ML estimates for real and hypothetical materials (not first-principles results).

Fm-3m Ag(111) on I-42d MgGeP2(001) was studied in ML-r²SCAN+rVV10 with HSE06 band edges (remark: this method failed a lab check), where its electron barrier height equals 1.3 eV.